Surrogate-model predictions

InGaZnO4 (P2/m), Ga on Zn's site next to P on In's site, an ordered alloy / estimated HSE06 (remark: shallow levels aren't counted) / transition level ε(+/3+) measured down from the CBM: 0.5 eV
Si, bismuth–cobalt complex (Bi_Si–Co_i) / ML-estimated HSE06 (remark: shallow levels aren't counted) / transition level ε(+/2+) measured down from the CBM: 0.43 eV
4H-SiC, vacancy–chlorine complex (V_C–Cl_i) / ML-HSE06 (remark: shallow levels aren't counted) / transition level ε(+/2+) measured down from the CBM: 2.22 eV
theta-Al2O3, zinc–vacancy complex (ZnAl–VAl) / estimated HSE06 (remark: shallow levels aren't counted) / transition level ε(0/+) measured down from the CBM: 5.9 eV
ZnO, germanium–zinc complex (Ge_Zn–Zn_i) / surrogate HSE06 (remark: shallow levels aren't counted) / transition level ε(+/2+) measured down from the CBM: 0.29 eV
monoclinic HfO2, boron–vacancy complex (BHf–VO) / surrogate HSE06 (remark: shallow levels aren't counted) / transition level ε(0/+) measured down from the CBM: 1.36 eV
α-BeO, tungsten–yttrium complex (WBe–YBe) / ML-estimated HSE06 (remark: shallow levels aren't counted) / transition level ε(3−/2−) measured down from the CBM: 0.51 eV
ordered Hf0.5Zr0.5O2 (Pc), scandium–vacancy complex (ScHf–VZr), ordered arrangement of the alloy atoms / ML-predicted HSE06 (remark: shallow levels aren't counted) / transition level ε(3−/2−) measured down from the CBM: 3.66 eV
GaN, vacancy–chromium complex (V_N–Cr_i) / estimated HSE06 (remark: shallow levels aren't counted) / transition level ε(+/2+) measured down from the CBM: 1.56 eV
sinoite (Si2N2O), boron–scandium complex (BSi–ScSi) / surrogate HSE06 (remark: shallow levels aren't counted) / transition level ε(0/+) measured down from the CBM: 6.22 eV
zinc-blende GaP (F-43m), F on P's site next to I on P's site / ML-estimated HSE06 (remark: shallow levels aren't counted) / transition level ε(2+/4+) measured down from the CBM: 2.03 eV
beta-Si3N4, manganese–oxygen complex (Mn_Si–O_i) / estimated HSE06 (remark: shallow levels aren't counted) / transition level ε(2−/−) measured down from the CBM: 2.75 eV